All results below come from a machine-learned surrogate that estimates what the named method would give; none is a calculation or measurement. Some random noise has been added.

In the ML-predicted r2SCAN+rVV10 description of CuZn(110)/N-terminated TaN(0001) (tungsten carbide structure) with an amount of S equivalent to 0.71 ML between film and substrate (remark: this method has passed no lab check, and failed one on pairs that react), the interfacial work of separation (both surfaces relaxed, impurity retained by the one that binds it more strongly) is about 0.5 J m-2.
For a layer of Ta(110) on a substrate of HfO<sub>2</sub>(001) (baddeleyite structure) with 0.95 ML of B sandwiched between them (remark: this method failed a lab check: a work of adhesion's change between two substrates), ML-predicted r2SCAN+rVV10 gives the work of separation as 1.67 J m-2.
With ML-predicted HSE06, the binding energy (positive if they attract) (between neutral defects) for Ni in an interstitial position complexed with a Sn substitutional on Si in zinc-blende Si0.5Ge0.5 (F-43m, ordered alloy structure) is 0.5 eV.
For a complex of a vanadium-on-Si substitution and Hf at an interstitial site in zinc-blende Si₀.₅Ge₀.₅ (ordered alloy phase), the binding energy Eb (isolated defects minus complex) for neutral pair from neutral constituents expected from ML-predicted HSE06 is 1.74 eV.
For reference, the ML-predicted HSE06 full dissociation energy (cost of separating the cluster into a vacancy and individual dopants, all neutral) for a single Sb2SiV defect in Ge (germanium) is 3.1 eV.
Property: pair binding energy (isolated defects minus complex) for neutral pair from neutral constituents; system: Br replacing S next to Si replacing S in 2H-WS2 (P63/mmc, #194); ML-predicted HSE06 value: 1.1 eV.
Within ML-predicted HSE06, the total binding energy (energy released on assembling the neutral cluster from isolated neutral defects) for a dopant-vacancy complex of composition S3ZnV in diamond-cubic germanium comes to 7.1 eV.
The ML-predicted r2SCAN prediction for the interface segregation energy (lowest-energy interface site minus semiconductor bulk site) of B on the Ge sublattice at the interface that Ge(001) forms with Y<sub>5</sub>Si<sub>3</sub> (Mn5Si3 type) (remark: an idealized interface) is about -0.8 eV.
The entry for Te$_{\mathrm{Se}}$-Hf$_{\mathrm{i}}$ in 2H-tungsten diselenide records the ML-predicted HSE06 binding energy of the complex (energy released on pairing) for neutral defects as about 0.2 eV.
For an extra Mo atom between lattice sites trapped by a vacant site bordered by three Mg in substitutional positions in diamond cubic Si (Fd-3m), ML-predicted HSE06 gives the trap binding energy (last interstitial only, all species neutral, positive if trapped) as 2.5 eV.
The value we adopt for the ML-predicted r2SCAN+rVV10 work of separation of the Cu(001)/CoSi(110) (FeSi structure) interface with Cl at 9.2 atoms per nm² (remark: this method has passed no lab check, and failed one on pairs that react) is 0.87 J m-2.
The ML-predicted HSE06 association energy for neutral defects (positive if bound) for a tantalum–carbon defect pair (Ta_{La}–C_{i}) in A-La2O3 is about 4.3 eV.
As for the Cd(0001)/ZrO<sub>2</sub>(101) (tetragonal zirconia structure) interface with F at an areal density of 12.1 nm^-2 (remark: this method failed a lab check: a work of adhesion's change between two substrates), the relaxed work of separation (impurity left on the energetically preferred surface) with ML-predicted r2SCAN+rVV10 comes out at 1.2 J m-2.
According to ML-predicted HSE06, the E$_{b}$ (energy cost of separating the pair) for neutral pair from neutral constituents for interstitial N next to interstitial Ta in zinc-blende SiGe (F-43m, an ordered alloy) equals about 1.91 eV.
The binding energy E_b (> 0 is attractive) for neutral pair from neutral constituents that ML-predicted HSE06 assigns to the Na interstitial adjacent to the Ni interstitial in GaSb-I is 0.9 eV.
The segregation energy (minimum dopant energy over interface sites minus its energy within the semiconductor) for the Na interstitial placed at the Mg-on-Si(001) interface (remark: an idealized interface), according to ML-predicted r2SCAN, is -0.52 eV.
Density functional theory with ML-predicted r2SCAN puts the interface segregation energy (lowest-energy interface site minus semiconductor bulk site) for one Pt atom in an interstitial position at the buried interface of SiO<sub>2</sub>-covered SiGe<sub>3</sub>(001) (remark: an idealized interface; a learned potential made the glass) at -1.1 eV.
